Machine-learning estimates, not calculations

At the ML-HSE06 hybrid DFT level, substitutional niobium on the aluminum site neighboring substitutional iron on the aluminum site in α-aluminium oxide (space group #167) (remark: shallow levels aren't counted) shows a (-2/-3) CTL above the VBM of 7.62 eV.
According to ML-predicted HSE06 hybrid DFT, substitutional yttrium on the gallium site neighboring substitutional arsenic on the nitrogen site in wurtzite gallium(III) nitride (remark: shallow levels aren't counted) has a (+2/+1) CTL above the VBM of 0.12 eV.
At the surrogate HSE06 hybrid DFT level, a copper interstitial neighboring substitutional sodium on the hafnium site in monoclinic hafnium dioxide (remark: shallow levels aren't counted) shows a (-2/-4) CTL above the VBM of 5.53 eV.